# Neural-network predictions for possibly hypothetical materials

Formula, Space group, System, Method, Formation energy E_f [eV]
VTe2, C2/m, "neutral vanadium vacancy, V-rich", ML-r²SCAN+rVV10, 2.46
Ba2Sr4BiP14I3, C2/c, "neutral Ba vacancy, Ba-rich", ML-r²SCAN+rVV10, 5.83
HfMg3O5, P21/c, "neutral Hf vacancy, Hf-rich", ML-DFT-r2SCAN, 16.03
Ce3SnN, Cmcm, "neutral N vacancy, N-rich", ML-DFT-r2SCAN, 3.93
ZnCdSe2, P-4m2, "neutral Cd vacancy, Cd-rich", ML-DFT-r2SCAN, 3.54
UMg3N4, R3, "neutral N vacancy, N-rich", ML-DFT-r2SCAN, 2.69
Ba2Pa2O7, Cm, "neutral O vacancy, O-rich", ML-DFT-r2SCAN, 5.78
Zn3MoHo, P21/m, "neutral Zn vacancy, Zn-rich", ML-DFT-r2SCAN, 1.38
Mg8Te7Se, F-43m, "neutral Mg vacancy, Mg-rich", ML-r²SCAN+rVV10, 4.48
GaMoRh2, P4/mmm, "neutral Rh vacancy, Rh-rich", ML-DFT-PBEsol, 2.33
AlZnIr2Co2Ti2, P-3m1, "neutral Al vacancy, Al-rich", ML-DFT-r2SCAN, 3.42
Cu2Pd6Sb, C2/m, "neutral Cu vacancy, Cu-rich", ML-DFT-r2SCAN, 0.97